Machine-learning estimates, not calculations

Formula  System  Functional  Migration barrier [eV]
SiC  Mo_C–V_C complex carrying total charge +1, 3C  estimated r2SCAN  5.64